Estimates for ideal, clean interfaces

Crystal & Method & Remark & Work of separation W_sep [J m-2] \\
\hline
Fm-3m Ni(110) grown on P6222 NbGe2(0001) & surrogate r2SCAN+rVV10 & - & 4.21 \\
Fm-3m Li2Se(111) on C2/c SrGa4O7(110) & surrogate r2SCAN+rVV10 & - & 1.14 \\
P63mc CdSe(11-20) grown on I41/a SrWO4(112) & surrogate r2SCAN+rVV10 & - & 0.58 \\
Cmcm ZrSi(010) grown on Fd-3m La2Hf2O7(110) & surrogate r2SCAN+rVV10 & this method failed a lab check: work of separation & 0.95 \\
Fm-3m Ir(100) grown on Cmcm HfGe2(001) & surrogate r2SCAN+rVV10 & - & 4.63 \\
Pm-3m CoGa(110) grown on Fddd TiGe2(001) & surrogate r2SCAN+rVV10 & - & 2.84 \\
P63/mmc YSF(10-10) on I4/mmm Bi2O2Te(103) & surrogate r2SCAN+rVV10 & - & 0.55 \\
I4/mmm WSi2(101) grown on P-421c Pd4S(110) & surrogate r2SCAN+rVV10 & - & 4.03 \\
P-6m2 NbN(10-12) grown on Fm-3m GeTe(110) & surrogate r2SCAN+rVV10 & this method failed a lab check: work of separation & 2.43 \\
Pm-3n Mo3Ge(110) on Pm-3m ScAl3(110) & surrogate r2SCAN+rVV10 & - & 4.56 \\
F-43m ScNiSb(110) grown on R-3m CsICl2(01-12) & surrogate r2SCAN+rVV10 & - & 1.95 \\
Sr(111)/SrMoO3(110) interface & surrogate r2SCAN+rVV10 & this method has passed no lab check, and failed one on pairs that react & 1.55 \\
Pnma TiB(001) on Fd-3m LaMg2(100) & surrogate r2SCAN+rVV10 & - & 3.08 \\
R-3m Pt3Te4(0001) on P-3m1 ZrTe2(0001) & surrogate r2SCAN+rVV10 & - & 0.44 \\
Cmcm BaZnOS(010) grown on Fm-3m CaS(100) & surrogate r2SCAN+rVV10 & - & 0.51 \\
Fm-3m Co(111) on P6/mmm BaAg5(0001) & surrogate r2SCAN+rVV10 & - & 2.39 \\